ML estimates for real and hypothetical materials (not first-principles results).

At the ML-r²SCAN level, Pt2FeLa (P321) shows a −ε_1/ε_2 at 633 nm of 0.02. According to ML-r²SCAN, Th2P2Se (P-3m1) has a centroid of the phonon DOS of 169 cm-1. At the ML-r²SCAN level, Lu2Hf6ZrV5Au (P6/mmm) shows a bare Drude plasma energy of 2.09 eV. At the ML-r²SCAN+rVV10 shifted to the HSE06 gap level, Br4H4InN (I4_1/a) shows a predicted E_onset − E_g of 0.089 eV.